ML-r2SCAN+rVV10 gives amorphous Sr0.69Hf0.31O1.31 (remark: a learned potential made the glass) a density of 5.8 g/cm³.
ML-HSE06 + SOC predicts that the GaP1−xSbx (x = 0.875)/In0.1875Al0.8125As0.3125Sb0.6875 heterojunction grown on In0.232Ga0.768As(110) (remark: this method failed a lab check) has a hole barrier from the first layer into the second of 0.4 eV.
ML-r²SCAN predicts that FeNi4Pd (space group C2/m, no. 12) has a shear modulus of 84 GPa.
ML-r²SCAN predicts that the Pb_Sn + Sn_Pb antisite pair in Zr7Sn7Pb2O32 (space group P422, no. 89) (charge: 0) has an energy to exchange two nearby atoms of 0.1 eV.
ML-r2SCAN with HSE06's shift gives melt-quenched amorphous magnesium boron silicon oxide (B/(Mg+B+Si) = 0.25, Si/(Mg+B+Si) = 0.11) (remark: a learned potential made the glass; this method failed a lab check) a predicted Tauc gap of 5.5 eV.
ML-r²SCAN gives TiTa3Mo2 (space group P4/mmm, no. 123) a shear modulus of 60 GPa.
ML-r²SCAN gives a (0001) slab of LiTlHf2Se4 (space group R-3m, no. 166) a work function of 2.4 eV.
ML-HSE06 gives S on Zn's site in Mg2Zn2Te3S (space group P42nm) (remark: further charges may be stable) a transition level above valence band (+1/0) of 0.3 eV.
an ML model of a dielectric-dependent hybrid + SOC gives the SrxCa1−xTiO3 (x = 0.5)/BaxCa1−xTiO3 (x = 0.5) heterojunction grown on Sr0.5Pb0.5Zr0.25Ge0.75O3(001) (remark: this method failed a lab check) a hole barrier from the first layer into the second of 0.0 eV.
ML-HSE06 gives Pb(BF4)2 (space group C2/m) an electronic permittivity of 2.3.
ML-r2SCAN, quasi-harmonic to first order gives AlCr4Te4 (space group I4/m, no. 87) a mean linear thermal expansion at 300 K by r2SCAN of 17 10⁻⁶/K.
ML-r²SCAN gives amorphous As55Sr24Al21 oxide (remark: a learned potential made the glass) a formation energy of -2.5 eV/atom.
ML-r²SCAN gives Ti and Mn on each other's sites in Ti2MnIn (space group P4/mmm) (charge: 0) an energy to exchange two nearby atoms of 0.5 eV.
ML-r²SCAN predicts that Y9Sn3Te6As6Se4 (space group C2/m) has a bulk modulus of 48 GPa.
ML-r2SCANh gives BiGaO3 (space group P4mm) a static dielectric constant of 35.
ML-HSE06 gives C on Zr's site in ZrMo2PbO10 (space group P-4) (remark: further charges may be stable) a transition level above valence band (0/-1) of 2.9 eV.